Surrogate-model predictions

compound; space group; case; method; remark; result
cubic GaAs; -; Hf_Ga-C_i complex; ML-predicted HSE06; shallow levels aren't counted; +1/0 thermodynamic level (from VBM) 0.7 eV
alpha-quartz SiO2; -; nearest-neighbour configuration of a single Li interstitial and F at a site normally held by O; ML-HSE06; shallow levels aren't counted; location of ε(+2/0) above the valence band edge 3.75 eV
monoclinic ZrO2; P21/c; Ti-on-Zr substitution in the first coordination shell of Be at an interstitial site; estimated HSE06; shallow levels aren't counted; ε(0/-1) referenced to the valence band edge 4.66 eV
bixbyite In2O3; -; Te-on-O substitution immediately neighbouring one F atom in an interstitial position; estimated HSE06; shallow levels aren't counted; thermodynamic charge transition level (+1/-1) from the valence band 1.83 eV
elemental silicon; -; interstitial Si next to an interstitial vanadium atom; surrogate DFT-HSE06; shallow levels aren't counted; E(0/1−) - E_VBM 1.1 eV
zinc-blende InP; F-43m; nearest-neighbour pair of substitutional P on the In site and substitutional Nb on the In site; ML-HSE06; shallow levels aren't counted; location of ε(+1/0) above the valence band edge 1.07 eV
CaF2; Fm-3m; one Zr atom in place of a host Ca atom immediately neighbouring one O atom in place of a host F atom; ML-estimated HSE06; shallow levels aren't counted; transition level above valence band (+2/+1) 2.4 eV
zinc-blende GaP; -; Sc in place of one Ga atom paired with a missing P atom; estimated HSE06; shallow levels aren't counted; energy of the +1/0 transition above the valence band top 1.06 eV